ML-r2SCAN gives HfNbMn2 (I4/mmm) an intensity reflection coefficient at 633 nm of 58.3 %. ML-r2SCAN predicts that Mn3FeIr2 (Amm2) has an intensity reflection coefficient at 633 nm of 59.2 %. ML-r²SCAN+rVV10 predicts that PdSc4In2 (C2/m) has an intensity reflection coefficient at 633 nm of 51.6 %. ML-r2SCAN gives Zn3Ga2GeB2H (P21/m) an intensity reflection coefficient at 633 nm of 61.8 %. ML-r2SCAN predicts that SrRh6SiAs3 (P-6m2) has an intensity reflection coefficient at 633 nm of 52.2 %. ML-r2SCAN predicts that Ti2Ni2Ga (P42/mnm) has an intensity reflection coefficient at 633 nm of 59.6 %. ML-r2SCAN predicts that Sr3Ru2Si7 (Pm) has an intensity reflection coefficient at 633 nm of 48.5 %. ML-r2SCAN predicts that Sr5ZnReHgN2 (I4/m) has an intensity reflection coefficient at 633 nm of 42.7 %. ML-r2SCAN predicts that Pr8TiZn3Fe6Pd2 (R3) has an intensity reflection coefficient at 633 nm of 57.5 %. ML-r2SCAN gives BaPt2Ge (Pnma) an intensity reflection coefficient at 633 nm of 49.8 %. ML-r2SCAN gives CaCo5Ge2 (Immm) an intensity reflection coefficient at 633 nm of 60.0 %. ML-r2SCAN gives CaSn (P4/mmm) an intensity reflection coefficient at 633 nm of 63.5 %. ML-r2SCAN gives PdAu2Sn2 (C2/c) an intensity reflection coefficient at 633 nm of 71.0 %. ML-r2SCAN predicts that SmIrSn (P-62m) has an intensity reflection coefficient at 633 nm of 45.1 %. ML-r2SCAN gives KPd2Cu3 (P6/mmm) an intensity reflection coefficient at 633 nm of 53.3 %. ML-r2SCAN gives Li2NiMo3Sn4 (P-4m2) an intensity reflection coefficient at 633 nm of 50.3 %. ML-r2SCAN predicts that CaAg6Ge2 (P4/mmm) has an intensity reflection coefficient at 633 nm of 61.4 %. ML-r2SCAN gives Ca4YHfTiCdAs8 (P2/m) an intensity reflection coefficient at 633 nm of 40.4 %. ML-r2SCAN predicts that SrPt3Sn2 (P6/mmm) has an intensity reflection coefficient at 633 nm of 58.6 %. ML-r2SCAN predicts that La2Ni2Cu (C2/c) has an intensity reflection coefficient at 633 nm of 57.4 %. ML-r2SCAN gives Y2MgCu3Si4 (P-4m2) an intensity reflection coefficient at 633 nm of 51.7 %. ML-r2SCAN gives SrCu2Sn2 (I4/mmm) an intensity reflection coefficient at 633 nm of 42.1 %. ML-r2SCAN gives BaNi2Al (R-3m) an intensity reflection coefficient at 633 nm of 52.4 %. ML-r2SCAN gives Ba5Sr2Si14Pt2 (P4/nmm) an intensity reflection coefficient at 633 nm of 44.1 %. ML-r²SCAN+rVV10 predicts that RhNb4 (P4/nbm) has an intensity reflection coefficient at 633 nm of 68.2 %. ML-r2SCAN predicts that Cu2Rh4Pt3Bi (P-4m2) has an intensity reflection coefficient at 633 nm of 70.2 %. ML-r2SCAN gives ZrAl2GaFe2Te6 (Cm) an intensity reflection coefficient at 633 nm of 35.4 %. ML-r2SCAN gives Ba2AlIn5As4Ir2 (I4/mmm) an intensity reflection coefficient at 633 nm of 44.0 %. ML-r²SCAN+rVV10 gives VGa3SiP (Pmm2) an intensity reflection coefficient at 633 nm of 54.6 %. ML-r2SCAN predicts that BiZr2N2 (I4/mmm) has an intensity reflection coefficient at 633 nm of 36.2 %. ML-r2SCAN gives Mg2RhSi2 (P4/mbm) an intensity reflection coefficient at 633 nm of 45.0 %. ML-r2SCAN predicts that Mg7MnGaRu (I4/mmm) has an intensity reflection coefficient at 633 nm of 63.2 %.